Estimated by a model fitted to DFT

α-quartz SiO2 (P3221, #154), N incorporated on the O sublattice next to Se incorporated on the O sublattice / estimated HSE / E_bind (Fermi energy at the conduction band edge, energy released on pairing): 0.18 eV
diamond-cubic Ge (Fd-3m, #227), Cl in an interstitial position next to F in an interstitial position / ML-HSE / E_bind ((Cl_i-F_i)^{0} formed from Cl_i^{+1} + F_i^{-1}, energy released on pairing): 0.8 eV
4H-SiC (P63mc, #186), N incorporated on the Si sublattice next to Cr in an interstitial position / ML-HSE / E_bind ((N_Si-Cr_i)^{+1} formed from N_Si^{0} + Cr_i^{+1}, energy released on pairing): 2.22 eV
beta-Ga2O3 (C2/m), Ca on Ga's site next to Se on O's site / ML-predicted HSE / E_bind (neutral defects, energy released on pairing): 0.91 eV
monoclinic ZrO2 (P21/c, #14), Ta incorporated on the Zr sublattice next to C in an interstitial position / ML-predicted HSE / E_bind (neutral defects, energy released on pairing): 1.61 eV
bixbyite In2O3 (Ia-3, #206), Be incorporated on the In sublattice next to Zn incorporated on the In sublattice / surrogate HSE / E_bind ((Be_In-Zn_In)^{+1} formed from Be_In^{+1} + Zn_In^{0}, energy released on pairing): 1.13 eV
corundum (Al2O3), As incorporated on the O sublattice next to Sn incorporated on the Al sublattice / surrogate HSE / E_bind ((As_O-Sn_Al)^{+3} formed from As_O^{+2} + Sn_Al^{+1}, energy released on pairing): -0.42 eV